Estimates for ideal, clean interfaces

interface between Co (0001) and Ti-terminated Ti2GaC (0001) | ML-predicted r2SCAN+rVV10 (remark: this method has passed no lab check, and failed one on pairs that react) | W_sep 4.9 J m-2
WB2 (0001)/ZnSe (111)A junction | ML-predicted r2SCAN+rVV10 (remark: this method failed a lab check: work of separation) | W_sep 2.09 J m-2
ScSb (100)/CdF2 (110) junction | ML-predicted r2SCAN+rVV10 (remark: this method failed a lab check: work of separation) | W_sep 1.22 J m-2
cubic CuI (110)/BaZnF4 (010) junction | ML-predicted r2SCAN+rVV10 | W_sep 0.36 J m-2
interface between Hf (0001) and SnO (001) | ML-predicted r2SCAN+rVV10 (remark: this method failed a lab check: a work of adhesion's change between two substrates) | W_sep 1.55 J m-2
R-3m MoB2(10-11) on P-3m1 TiS2(0001) | ML-predicted r2SCAN+rVV10 (remark: this method failed a lab check: work of separation) | W_sep 2.03 J m-2
SrPd2 (110)/Zr3Te (100) junction | ML-predicted r2SCAN+rVV10 | W_sep 2.7 J m-2
Fm-3m LaS(100) on R-3m CuRhO2(01-12) | ML-predicted r2SCAN+rVV10 (remark: this method failed a lab check: work of separation) | W_sep 2.62 J m-2
Mo2N (001)/Li (110) junction | ML-predicted r2SCAN+rVV10 | W_sep 2.14 J m-2
AgScSe2 (10-10)/Rb2Se3 (110) junction | ML-predicted r2SCAN+rVV10 | W_sep 0.54 J m-2
V2AlC (0001)/cubic C (110) junction | ML-predicted r2SCAN+rVV10 (remark: this method failed a lab check: work of separation) | W_sep 6.32 J m-2
Y2C3 (110)/V3S (110) junction | ML-predicted r2SCAN+rVV10 | W_sep 2.62 J m-2
Be (0001)/LaMg3 (100) junction | ML-predicted r2SCAN+rVV10 | W_sep 2.26 J m-2
TaC (100)/HoAs (100) junction | ML-predicted r2SCAN+rVV10 | W_sep 1.17 J m-2
In (110)/VB2 (10-12) junction | ML-predicted r2SCAN+rVV10 | W_sep 2.52 J m-2
I-42m V3S(110) on P212121 KAs(001) | ML-predicted r2SCAN+rVV10 (remark: this method failed a lab check: work of separation) | W_sep 0.65 J m-2